Machine-learning estimates for real and hypothetical materials (not simulated directly).

Formula & Space group & Case & Functional & Remark & Result \\
\hline
trigonal Au3Cu13Rh6Sb3U2 & No. 164 & - & ML-r²SCAN & - & E_form -0.2 eV/atom \\
W2B(101) [I4/mcm] deposited on Sn(100) [I41/amd] & - & - & ML-r2SCAN+rVV10 & this method failed a lab check & W_sep 3.0 J/m2 \\
CoSi(111) [P213]/CdS(0001)A [P63mc] interface & - & - & ML-r2SCAN+rVV10 with HSE06 band edges & this method failed a lab check & φBn 0.4 eV \\
tetragonal Li6MnS4 & No. 137 & - & ML-r²SCAN & - & κL (avg., isotopically pure, 300 K, r2SCAN-BTE) 4 W/mK \\
tetragonal AsPd8 & No. 139 & neutral Pd vacancy (V_Pd), Pd-rich conditions & ML-r²SCAN & - & ΔEf 0.7 eV \\
interface between amorphous B0.9Ca0.1O1.45 and GaN & - & - & ML-r2SCAN with hybrid band edges & a learned potential made the glass; this method failed a lab check & conduction band discontinuity (B0.9Ca0.1O1.45 relative to GaN) 4.3 eV \\
Bi dissolved in Pt at 500 K & - & - & ML-r²SCAN & - & free energy change per solute atom on segregation from the bulk to grain boundaries -0.7 eV \\
cubic GeS4Y4 & No. 216 & neutral S vacancy (V_S), S-rich conditions & ML-r²SCAN & - & ΔEf 4.5 eV \\
amorphous Al67Si33 oxynitride with 21% N & - & - & ML-r2SCAN+rVV10 & a learned potential made the glass & formation energy per atom (E_form) -2.7 eV/atom \\
Tl(0001)/Li3PO4(010) & - & - & ML-r2SCAN+rVV10 & this method failed a lab check & W_sep 0.3 J/m2 \\
CdS(10-10) [P63mc]/CaZn2As2(0001) [P-3m1] heterojunction & - & - & ML-r2SCAN+rVV10 with HSE06 band edges & - & valence band offset Ev(CdS) − Ev(CaZn2As2) -1.5 eV \\
monoclinic F8In2P3 & No. 12 & - & ML-r2SCAN+U+rVV10 and HSE06 & - & static dielectric constant κ 7 \\